Surrogate-model predictions

cubic Cu$_3$NbS$_4$(100) on a tetragonal BaO$_2$(001) substrate was studied in estimated r2SCAN+rVV10, where its interfacial work of separation equals 0.8 J/m^2.
Within estimated r2SCAN+rVV10, tetragonal BAsO$_4$(100) on a cubic KBr(100) substrate is found to have an interfacial work of separation of 0.2 J/m^2.
α-Ti$_3$AlC$_2$(0001) on a M'-GdTaO$_4$(001) substrate was studied in estimated r2SCAN+rVV10 (remark: this method failed a lab check: work of separation), where its interfacial work of separation equals 2.6 J/m^2.
Within estimated r2SCAN+rVV10, a K(110) coating on PbF$_2$(111) (remark: this method failed a lab check: a work of adhesion's change between two substrates) is found to have an interfacial work of separation of 0.6 J/m^2.
Within estimated r2SCAN+rVV10, NaCl-type HoAs(100) on an α-NdB$_3$O$_6$(10$\bar{1}$) substrate (remark: this method failed a lab check: work of separation) is found to have an interfacial work of separation of 0.7 J/m^2.
Within estimated r2SCAN+rVV10, rhombohedral Ti$_8$C$_5$(01$\bar{1}$5) on a trigonal Ti$_2$O(10$\bar{1}$0) substrate is found to have an interfacial work of separation of 4 J/m^2.
a V(110) coating on CaMoO$_4$(001) was studied in estimated r2SCAN+rVV10 (remark: this method failed a lab check: a work of adhesion's change between two substrates), where its interfacial work of separation equals 2.6 J/m^2.
Within estimated r2SCAN+rVV10, I4/mmm TiAl3(101) on P21/m MoTe2(001) is found to have an interfacial work of separation of 1.1 J/m^2.
MAX-phase Ti$_2$GaN(10$\bar{1}$1) on a hexagonal Ti(10$\bar{1}$1) substrate was studied in estimated r2SCAN+rVV10, where its interfacial work of separation equals 3.8 J/m^2.
Within estimated r2SCAN+rVV10, hexagonal TaSi$_2$(10$\bar{1}$0) on a CaCu5-type YCo$_5$(10$\bar{1}$0) substrate is found to have an interfacial work of separation of 5 J/m^2.
rhombohedral CaMgC$_2$O$_6$(10$\bar{1}$1) on a cubic BaF$_2$(110) substrate was studied in estimated r2SCAN+rVV10, where its interfacial work of separation equals 0.6 J/m^2.
trigonal Ac$_2$O$_3$(0001) on an orthorhombic Cs$_2$Se$_3$(110) substrate was studied in estimated r2SCAN+rVV10, where its interfacial work of separation equals 0.9 J/m^2.
Within estimated r2SCAN+rVV10, orthorhombic GeAsSe(001) on a β-Mg$_2$V$_2$O$_7$(010) substrate is found to have an interfacial work of separation of 0.3 J/m^2.
Pnma GeS(001) on Pnma GdAlO3(001) was studied in estimated r2SCAN+rVV10, where its interfacial work of separation equals 0.5 J/m^2.
Within estimated r2SCAN+rVV10, cubic LaMg$_2$(111) on an α-Ta(110) substrate is found to have an interfacial work of separation of 2.7 J/m^2.
Within estimated r2SCAN+rVV10, hexagonal Li$_3$As(10$\bar{1}$0) on a trigonal Ag$_2$BaS$_2$(0001) substrate is found to have an interfacial work of separation of 1.2 J/m^2.
double perovskite Ca$_3$WO$_6$(001) on a cubic Ge(110) substrate was studied in estimated r2SCAN+rVV10, where its interfacial work of separation equals 0.9 J/m^2.
Within estimated r2SCAN+rVV10, hexagonal Nb$_2$AlC(10$\bar{1}$0) on a hexagonal Ti$_2$GaC(10$\bar{1}$0) substrate is found to have an interfacial work of separation of 4.8 J/m^2.
Within estimated r2SCAN+rVV10, trigonal SrMg$_2$As$_2$(10$\bar{1}$1) on a tetragonal GeO$_2$(110) substrate is found to have an interfacial work of separation of 0.8 J/m^2.
Within estimated r2SCAN+rVV10, a Cu$_3$Au(111) coating on NaCl(001) (remark: this method failed a lab check: a work of adhesion's change between two substrates) is found to have an interfacial work of separation of 0.4 J/m^2.
orthorhombic PtSi(100) on a chalcopyrite MgGeP$_2$(001) substrate was studied in estimated r2SCAN+rVV10 (remark: this method failed a lab check: work of separation), where its interfacial work of separation equals 2.1 J/m^2.
Within estimated r2SCAN+rVV10, orthorhombic SrBi$_2$Ta$_2$O$_9$(100) on an ilmenite-type CaSnO$_3$(10$\bar{1}$4) substrate is found to have an interfacial work of separation of 1.6 J/m^2.
Within estimated r2SCAN+rVV10, tetragonal GeO$_2$(110) on a spinel ZnRh$_2$O$_4$(110) substrate is found to have an interfacial work of separation of 1.9 J/m^2.
Within estimated r2SCAN+rVV10, SnSe(100) (Pnma) on a rhombohedral RbErS$_2$(0001) substrate is found to have an interfacial work of separation of 0.2 J/m^2.
Within estimated r2SCAN+rVV10, rhombohedral As(0001) on a tetragonal Ta$_5$Si$_3$(110) substrate is found to have an interfacial work of separation of 2.4 J/m^2.
Within estimated r2SCAN+rVV10, orthorhombic BaCO$_3$(101) on a scheelite CaWO$_4$(001) substrate is found to have an interfacial work of separation of 0.7 J/m^2.
Within estimated r2SCAN+rVV10, monoclinic ScAl$_3$N$_4$(010) [wurtzite (11-20)] on a rhombohedral ZnSnF$_6$(01$\bar{1}$2) substrate is found to have an interfacial work of separation of 2.2 J/m^2.
cubic Ge(110) on a cubic CaO(100) substrate was studied in estimated r2SCAN+rVV10, where its interfacial work of separation equals 0.6 J/m^2.
Within estimated r2SCAN+rVV10, cubic CdF$_2$(111) on a hexagonal Al$_5$C$_3$N(0001) substrate is found to have an interfacial work of separation of 0.9 J/m^2.
cubic NaBr(110) on a cubic GaAs(100) substrate was studied in estimated r2SCAN+rVV10, where its interfacial work of separation equals 0.4 J/m^2.
Within estimated r2SCAN+rVV10, orthorhombic NiGe(001) on a pyrochlore Ca$_2$Ta$_2$O$_7$(100) substrate (remark: this method failed a lab check: work of separation) is found to have an interfacial work of separation of 0.8 J/m^2.
Within estimated r2SCAN+rVV10, trigonal SiTe$_2$(01$\bar{1}$1) on a monoclinic BiO$_2$(100) substrate (remark: this method failed a lab check: work of separation) is found to have an interfacial work of separation of 0.2 J/m^2.